Compound	Space group	Theory	Remark	Result
Be solute in Mo at 450 K	-	ML-r2SCAN meta-GGA	-	grain-boundary segregation free energy ΔG_seg -1.4 eV
Be4Zn3CdSe8	P-42m, tetragonal	ML-vdW-DF-cx	-	ΔHf -0.7 eV per atom
Ag5Ni7Sr	Imm2, orthorhombic	ML-r2SCAN meta-GGA	-	predicted bandgap 0.0 eV
P63/mmc AuSn(10-11)/F-43m YPtSb(110) Schottky contact, fit 3	-	ML-r²SCAN+rVV10 with HSE06 band edges	this method failed a lab check	n-type Schottky barrier 0.7 eV